Values estimated by a neural network for possibly hypothetical materials (not simulated directly):

formula  symmetry  functional  estimated band gap [eV]
monoclinic Co$_2$IO$_6$  No. 10  ML-r2SCAN+U  0.6